Compound & Symmetry & Method & Result \\
\hline
KIn$_{2}$GaPa$_{3}$Te$_{3}$ & C2/m & ML-r²SCAN+rVV10 & density of states at the Fermi level 0.521 per eV per atom \\
Rb$_{2}$Ag$_{10}$Te$_{3}$Se$_{9}$Cl$_{6}$ & P3m1 & ML-r²SCAN+rVV10 & energy separation between the two highest valence bands 0.027 eV \\